## amorphous 63SiO<sub>2</sub>·10.5Al<sub>2</sub>O<sub>3</sub>·17.7GeO<sub>2</sub>·8.8CaO
ML-r2SCAN+rVV10 results
remark: a learned potential made the glass
formation energy: -2.82 eV/atom

## amorphous Pd<sub>74</sub>Zr<sub>7</sub>Si<sub>12</sub>Te<sub>7</sub>
ML-DFT (r2SCAN) results
remark: a learned potential made the glass
formation energy: -0.49 eV/atom

## amorphous In<sub>6</sub>Se<sub>12</sub>S<sub>82</sub>
ML-r2SCAN+rVV10 results
remark: a learned potential made the glass
formation energy: 0.02 eV/atom

## amorphous AlO<sub>0.435</sub>N<sub>0.71</sub>
ML-r2SCAN+rVV10 results
remark: a learned potential made the glass
formation energy: -2.01 eV/atom

## amorphous Hf75P25 oxide
ML-r2SCAN+rVV10 results
remark: a learned potential made the glass
formation energy: -3.39 eV/atom

## amorphous In<sub>5</sub>Ge<sub>26</sub>As<sub>30</sub>S<sub>39</sub>
ML-r2SCAN+rVV10 results
remark: a learned potential made the glass
formation energy: -0.13 eV/atom

## amorphous 63HfO<sub>2</sub>·21.2Sc<sub>2</sub>O<sub>3</sub>·15.8Al<sub>2</sub>O<sub>3</sub>
ML-r2SCAN+rVV10 results
remark: a learned potential made the glass
formation energy: -3.65 eV/atom

## amorphous As18Se66Te16
ML-r2SCAN+rVV10 results
remark: a learned potential made the glass
formation energy: 0.05 eV/atom

## amorphous 60ZrO<sub>2</sub>·33WO<sub>3</sub>·7BaO
ML-r2SCAN+rVV10 results
remark: a learned potential made the glass
formation energy: -3.09 eV/atom

## amorphous Si<sub>0.89</sub>La<sub>0.11</sub>O<sub>0.835</sub>N<sub>0.74</sub>
ML-r2SCAN+rVV10 results
remark: a learned potential made the glass
formation energy: -2.09 eV/atom

## amorphous Nb<sub>16</sub>Ge<sub>11</sub>Se<sub>66</sub>S<sub>7</sub>
ML-r2SCAN+rVV10 results
remark: a learned potential made the glass
formation energy: -0.36 eV/atom

## amorphous Lu61Hf39 oxide
ML-r2SCAN+rVV10 results
remark: a learned potential made the glass
formation energy: -3.75 eV/atom

## amorphous 57.1SiO<sub>2</sub>·26.5CaO·10.6ZrO<sub>2</sub>·5.8B<sub>2</sub>O<sub>3</sub>
ML-r2SCAN+rVV10 results
remark: a learned potential made the glass
formation energy: -3.11 eV/atom

## amorphous As<sub>15</sub>Sb<sub>34</sub>Te<sub>26</sub>Se<sub>25</sub>
ML-r2SCAN+rVV10 results
remark: a learned potential made the glass
formation energy: -0.04 eV/atom

## amorphous Si51Ni40B9 oxide
ML-r2SCAN+rVV10 results
remark: a learned potential made the glass
formation energy: -2.55 eV/atom

## amorphous Co<sub>51</sub>Fe<sub>35</sub>Zr<sub>5</sub>B<sub>9</sub>
ML-DFT (r2SCAN) results
remark: a learned potential made the glass
formation energy: 0.02 eV/atom